Values estimated by a neural network for possibly hypothetical materials (not first-principles results):

| formula | space group | system | theory | work function φ [eV] |
|---|---|---|---|---|
| Fe₂₀Nb₃B₆ | No. 225 | (100)-oriented surface | ML-DFT (r2SCAN) | 4.26 |
| GaRuV₂ | No. 71 | (110)-oriented surface | ML-DFT (r2SCAN) | 4.41 |
| WSi | No. 62 | (210)-oriented surface | ML-DFT (r2SCAN) | 4.67 |
| Pd₆Co₄Nb₅ | No. 71 | (010)-oriented surface | ML-DFT (r2SCAN) | 4.57 |
| Fr4Rb2Pu6H3 | P312 | (11-24) surface | ML-DFT (PBEsol) | 2.16 |
| Mo₃CoS₄ | No. 2 | (100)-oriented surface | ML-r2SCAN+rVV10 | 5.00 |
| ordered CoGa₀.₅Al₀.₅ | No. 225 | (321)-oriented surface | ML-DFT (r2SCAN) | 4.48 |
| NdTh5 | P4/mmm | (001) surface | ML-DFT (r2SCAN) | 3.01 |
| Nb2IrSi2 | Pnnm | (001) surface | ML-DFT (r2SCAN) | 4.43 |
| Ga₄ZnCeBa₃ | No. 59 | (100)-oriented surface | ML-DFT (r2SCAN) | 2.70 |
| Rh₃NiCo₈Al₄ | No. 166 | (101̄4)-oriented surface | ML-DFT (r2SCAN) | 4.53 |
| Ta2Pt | I4/mcm | (301) surface | ML-DFT (r2SCAN) | 4.18 |